According to ML-r2SCAN, titanium tungsten oxide (TiWO$_{4}$) (P2/c) has a binding energy per atom relative to free atoms (SOC included) of 6.52 eV per atom. According to ML-r2SCAN, Ca16Y6Cu9Pd3Au4N2 (P-4m2) has a predicted electronic band gap E$_{g}$ with SOC included of 0.00 eV. According to ML-r²SCAN+U, Ca$_{3}$MgO$_{11}$V$_{3}$W$_{2}$ (P1) has a spacing of the two lowest conduction bands in the spin channel of the CBM of 0.15 eV. At the ML-r2SCAN level, RbYMo2O8 (P2/c) (at 300 K) shows a lattice contribution to the thermal conductivity with 100 nm grains of 1.26 W m-1 K-1.